These calculated values have been blurred a little, so none is exact

approximate HSE run on 4H-silicon carbide, vanadium replacing Si neighboring interstitial C finished: E_bind for neutral pair from neutral constituents (energy released on pairing) = 2.34 eV
approximate HSE run on Cu2O (space group Pn-3m), Zn on Cu's site next to interstitial H finished: E_bind for neutral pair from neutral constituents (energy released on pairing) = 1.09 eV
approximate HSE run on beta-silicon nitride, Al(Si)-Ti(Si) pair finished: E_bind for Fermi energy at the valence band edge (energy released on pairing) = 0.09 eV
approximate HSE run on cubic cadmium telluride, Ag(Cd)-As(Te) pair finished: E_bind for Ag(Cd)⁻ + As(Te)⁻ ⇌ (Ag(Cd)-As(Te))²⁻ (energy released on pairing) = -0.56 eV
approximate HSE run on cubic gallium(III) arsenide, N(As)-Si(Ga) pair finished: E_bind for Fermi energy at the valence band edge (energy released on pairing) = -0.17 eV
approximate HSE run on tetragonal STO, Mg(Ti)-V(Sr) pair (remark: sensitive to the host's soft mode; the perfect host can distort, which the reference lacks; Mg_Ti–v_Sr(-4) may not be converged) finished: E_bind for Fermi energy at the conduction band edge (energy released on pairing) = -0.4 eV
approximate HSE run on zinc-blende indium(III) phosphide (space group F-43m), Si(In)-H(i) pair finished: E_bind for Fermi energy at the conduction band edge (energy released on pairing) = 0.7 eV
approximate HSE run on wurtzite zinc(II) oxide (space group P63mc), Mg(Zn)-Sn(Zn) pair finished: E_bind for Fermi energy at the valence band edge (energy released on pairing) = 0.06 eV
approximate HSE run on alpha-aluminum oxide (space group R-3c), F(O)-V(O) pair finished: E_bind for F(O)⁻ + V(O)⁰ ⇌ (F(O)-V(O))⁻ (energy released on pairing) = 0.78 eV
approximate HSE run on HfO2 (space group Pca21), F on O's site next to Sc on Hf's site finished: E_bind for F(O)⁻ + Sc(Hf)⁻ ⇌ (F(O)-Sc(Hf))²⁻ (energy released on pairing) = -0.03 eV
approximate HSE run on c-silicon, B(Si)-B(Si) pair finished: E_bind for neutral pair from neutral constituents (energy released on pairing) = -0.53 eV
approximate HSE run on diamond-cubic germanium (space group Fd-3m), Ga(Ge)-Sb(Ge) pair finished: E_bind for neutral pair from neutral constituents (energy released on pairing) = 0.75 eV
approximate HSE run on hexagonal lanthana (space group P-3m1), Zr(La)-V(La) pair (remark: the host may rearrange around Zr_La–v_La(+1); the host may rearrange around v_La(0)) finished: E_bind for Fermi level at the host's own trapped hole's level (energy released on pairing) = 0.52 eV
approximate HSE run on w-aluminum nitride, Be(Al)-C(N) pair (remark: Be_Al–C_N(+4) may not be converged; C_N(+4) may not be converged) finished: E_bind for Be(Al)⁰ + C(N)⁴⁺ ⇌ (Be(Al)-C(N))⁴⁺ (energy released on pairing) = 3.82 eV
approximate HSE run on c-boron nitride, V(B)-H(i) pair finished: E_bind for neutral pair from neutral constituents (energy released on pairing) = 7.24 eV
approximate HSE run on quartz (silicon dioxide) (space group P3221), C(Si)-Ga(Si) pair finished: E_bind for C(Si)⁰ + Ga(Si)⁰ ⇌ (C(Si)-Ga(Si))⁰ (energy released on pairing) = 1.37 eV